Estimates, from a fitted model

For each compound: ML-estimated cell parameter a [Angstrom]; ML-estimated thermal conductivity [W m⁻¹ K⁻¹]; ML-estimated shear modulus [GPa]; ML-estimated linear coefficient of thermal expansion [10⁻⁶/K]; ML-estimated modulus of elasticity [gigapascals]
ErZn$_3$ (#221) | 5.613, 29.3, 43.6, 16.9, 113
NiCo1.3Al0.7O4 (Fd-3m) | 8.58, 7.5, 77, 9.0, 206
Tl3Re3S4I4 (Fm-3m) | 11.04, 0.75, 10.2, 18.4, 26.6
GdCo$_2$B$_2$C (#139) | 3.579, 22.3, 91, 7.9, 232
Hf$_6$Bi$_2$Ru (#189) | 7.75, 9.2, 58, 9.2, 152
GdFe4Ge2 (P42/mnm) | 7.26, 6.3, 59, 12.8, 152
Y$_3$FeSbS$_7$ (#173) | 10.13, 1.15, 30.2, 10.6, 77
Ho$_3$Ga$_3$Fe$_2$O$_{12}$ (#230) | 12.07, 5.2, 79, 7.4, 207
Co$_{0.68}$Fe$_{0.32}$Ce (#191) | 6.60, 1.95, 19.4, 12.0, 54
Y$_{0.99}$Dy$_{0.01}$As (#225) | 5.926, 5.2, 56, 10.7, 133
Ti$_{0.8}$Mg$_{0.2}$N (#225) | 4.794, 28.3, 184, 9.4, 447
HfSiV (#229) | 3.711, 23.4, 84, 8.2, 223
HoRbF$_4$ (#144) | 7.15, 1.95, 21.4, 18.8, 55
Mg$_{0.01}$Ni$_{0.99}$O (#225) | 4.243, 25.1, 92, 11.1, 233
GdRu$_2$Ga$_2$ (#129) | 4.682, 17.5, 48.6, 10.3, 130
CaFe2Sb1.3P0.7 (I4/mmm) | 4.036, 2.77, 29.1, 15.6, 76
Cd$_{0.94}$Al$_{0.06}$Cr$_2$S$_{3.88}$ (#227) | 10.37, 4.04, 33.2, 7.1, 87
V0.62Ti0.38 (Im-3m) | 3.879, 15.7, 32.4, 8.8, 83
SrTi$_{3.6}$Mo$_{0.4}$Pd$_3$O$_{12}$ (#204) | 7.21, 3.07, 93, 8.3, 232
CoGaPd (I4/mcm) | 4.288, 19.6, 55, 14.7, 155
ErFeCO (R-3m) | 3.576, 6.2, 71, 9.7, 181
Zn3.88Lu0.12Bi3 (I-43d) | 10.67, 1.14, 18.1, 15.2, 47.5
CuZn(CoO$_2$)$_4$ (#227) | 8.91, 7.0, 66, 8.9, 176
Cu$_{10}$Hg$_2$As$_4$Te$_{13}$ (#217) | 9.52, 0.94, 18.6, 11.5, 49.6